Properties predicted by machine learning for possibly hypothetical materials.

| Formula | Space group | Functional | Estimated E_gap [eV] |
|---|---|---|---|
| MgZnSnSe4 | P21/c | ML-DD-RSH-CAM with spin-orbit coupling | 2.5 |
| zinc platinum sulfide ZnPt4S5 | I-4m2 | ML-hybrid DFT (HSE06) | 1.7 |